# A fitted model's guesses for possibly hypothetical materials

[ML-HSE06 + SOC] GaAs/Al0.4375Ga0.5625N on GaN(0001) (remark: this method failed a lab check): valence band offset of GaAs with respect to Al₀.₄₃₇₅Ga₀.₅₆₂₅N = 1.28 eV
[ML-HSE06 + SOC] In0.6875Al0.3125As0.875P0.125/GaSb on GaSb(001) (remark: this method failed a lab check): valence band offset of In₀.₆₈₇₅Al₀.₃₁₂₅As₀.₈₇₅P₀.₁₂₅ with respect to GaSb = -0.65 eV
[ML-HSE06 + SOC] In₀.₁₂₅Ga₀.₈₇₅As₀.₁₈₇₅Sb₀.₈₁₂₅/ZnₓCd₁₋ₓSe (x = 0.5625) grown on InAs(110) (remark: this method failed a lab check): valence band offset of In₀.₁₂₅Ga₀.₈₇₅As₀.₁₈₇₅Sb₀.₈₁₂₅ with respect to Zn₀.₅₆₂₅Cd₀.₄₃₇₅Se = 1.34 eV
[ML-HSE06 + SOC] CdS₁₋ₓTeₓ (x = 0.25)/GaAs grown on InP(001) (remark: this method failed a lab check): valence band offset of CdS₀.₇₅Te₀.₂₅ with respect to GaAs = -0.76 eV
[ML-HSE06 + SOC] GaSb/Cd₀.₈₇₅Mg₀.₁₂₅S₀.₄₃₇₅Se₀.₅₆₂₅ grown on InP(001) (remark: this method failed a lab check): valence band offset of GaSb with respect to Cd₀.₈₇₅Mg₀.₁₂₅S₀.₄₃₇₅Se₀.₅₆₂₅ = 1.90 eV
[ML-HSE06 + SOC] InSb/In₀.₆₈₇₅Ga₀.₃₁₂₅As₀.₅P₀.₅ grown on InP(001) (remark: this method failed a lab check): valence band offset of InSb with respect to In₀.₆₈₇₅Ga₀.₃₁₂₅As₀.₅P₀.₅ = 1.31 eV
[ML-HSE06 + SOC] InₓGa₁₋ₓP (x = 0.5)/In₀.₃₇₅Al₀.₁₂₅Ga₀.₅As₀.₅₆₂₅P₀.₄₃₇₅ grown on GaAs(001) (remark: this method failed a lab check): valence band offset of In₀.₅Ga₀.₅P with respect to In₀.₃₇₅Al₀.₁₂₅Ga₀.₅As₀.₅₆₂₅P₀.₄₃₇₅ = -0.30 eV
[ML-HSE06 + SOC] Si0.71875Ge0.28125/Si on In0.3125Ga0.6875As(110) (remark: this method failed a lab check): valence band offset of Si₀.₇₁₈₇₅Ge₀.₂₈₁₂₅ with respect to Si = 0.15 eV
[ML-HSE06 + SOC] In0.5625Ga0.4375As/AlAs on GaAs(001) (remark: this method failed a lab check): valence band offset of In₀.₅₆₂₅Ga₀.₄₃₇₅As with respect to AlAs = 0.77 eV
[ML-HSE06 + SOC] InₓGa₁₋ₓAs (x = 0.5)/Si grown on Si₀.₇₅Ge₀.₂₅(001) (remark: this method failed a lab check): valence band offset of In₀.₅Ga₀.₅As with respect to Si = 0.58 eV
[ML-HSE06 + SOC] In₀.₆₈₇₅Al₀.₁₂₅Ga₀.₁₈₇₅As/Al₀.₇₅Ga₀.₂₅As₀.₈₇₅Sb₀.₁₂₅ grown on In₀.₈₁₂₅Ga₀.₁₈₇₅P(001) (remark: this method failed a lab check): valence band offset of In₀.₆₈₇₅Al₀.₁₂₅Ga₀.₁₈₇₅As with respect to Al₀.₇₅Ga₀.₂₅As₀.₈₇₅Sb₀.₁₂₅ = 0.22 eV
[ML-HSE06 + SOC] Si/Si₁₋ₓGeₓ (x = 0.28125) grown on Si₀.₅Ge₀.₅(001) (remark: this method failed a lab check): valence band offset of Si with respect to Si₀.₇₁₈₇₅Ge₀.₂₈₁₂₅ = -0.13 eV